Surrogate-model predictions for known or invented materials:

According to an ML model of a learned potential, a-(Sc2O3)0.296(SiO2)0.519(Al2O3)0.185 has a density (d) of 2.99 g/cc.
At the ML model of a learned potential level, a-Ge26Si13As17Se44 shows a density (d) of 4.14 g/cc.
According to an ML model of a learned potential, a-Si14As13Sb7Se66 has a density (d) of 3.92 g/cc.
According to an ML model of a learned potential, a-Si0.88Mg0.12O1.209N0.447 has a density (d) of 2.55 g/cc.
According to an ML model of a learned potential, amorphous La70Si26Ta4 oxide has a density (d) of 5.53 g/cc.
At the ML model of a learned potential level, a-Ga16Se84 shows a density (d) of 4.28 g/cc.
According to an ML model of a learned potential, amorphous Ge48Sb3S38Se11 has a density (d) of 3.89 g/cc.
According to an ML model of a learned potential, a-Ga12Ge24Se64 has a density (d) of 4.26 g/cc.
At the ML model of a learned potential level, a-Si0.85La0.15O1.261N0.443 shows a density (d) of 3.18 g/cc.
According to an ML model of a learned potential, a-Ge29Se28S43 has a density (d) of 2.96 g/cc.
At the ML model of a learned potential level, a-Al19Si15Te66 shows a density (d) of 4.47 g/cc.
At the ML model of a learned potential level, a-Si0.66Y0.25Ti0.09O1.659N0.144 shows a density (d) of 3.14 g/cc.
According to an ML model of a learned potential, amorphous La56Si36Sc8 oxide has a density (d) of 4.94 g/cc.
According to an ML model of a learned potential, a-(Al2O3)0.509(Ta2O5)0.309(SiO2)0.182 has a density (d) of 4.70 g/cc.
At the ML model of a learned potential level, a-Ge16As14Te15S55 shows a density (d) of 3.25 g/cc.
At the ML model of a learned potential level, amorphous As55S45 shows a density (d) of 3.35 g/cc.